Approximate values: calculated results with some random noise added.

For reference, the approximate hybrid DFT (HSE06) metastable (2−/3−) charge transition level below the CBM for the (O_{i} + Zr_{La}) complex in hexagonal lanthana (P-3m1) (remark: the host may rearrange around Zr_La–O_i(-3)) is about 0.46 eV.
The predicted metastable (5+/4+) charge transition level below the CBM for the (Sn_{Ga} + S_{O}) complex in beta-gallium(III) oxide (C2/m) (remark: S_O–Sn_Ga(+5) may not be converged), using approximate hybrid DFT (HSE06), is about 2.22 eV.
Within the approximate hybrid DFT (HSE06) approximation, the metastable (2−/3−) charge transition level below the CBM for the (O_{i} + H_{i}) complex in beta-silicon nitride (P6_3/m) takes the value 2.43 eV.
The approximate hybrid DFT (HSE06) data give the metastable (2+/1+) charge transition level below the CBM for the (H_{i} + O_{P}) complex in zincblende gallium phosphide (F-43m) as 1.47 eV.
For a system consisting of Mg on Si's site next to O on N's site in β-Si3N4 (P63/m) (remark: the host may rearrange around Mg_Si–O_N(-3)), the approximate hybrid DFT (HSE06) metastable (2−/3−) charge transition level below the CBM is about 0.95 eV.
